Neural-network predictions for known or invented materials (not calculations)

Compound & Method & Remark & E$_c$ − E$_F$ at the interface [eV] \\
\hline
P63/mcm Zr5Si3(0001) on P-6m2 InSe(0001) & ML-r2SCAN+rVV10 with HSE06 band edges & this method failed a lab check & 0.77 \\
orthorhombic dicobalt silicide (001) contact to cubic cadmium telluride (110) & ML-r2SCAN+rVV10 with HSE06 band edges & this method failed a lab check & 0.03 \\